A fitted model's guesses (not first-principles results).

According to ML-r²SCAN with HSE06 band edges, dysprosium at the silver position in Ag1 Ba1 F1 Se1 (P4/nmm, tetragonal) (optimal growth conditions for forming the defect) (remark: further charges may be stable) has a formation energy with Fermi level at valence band top (charge +2) of 0.60 eV.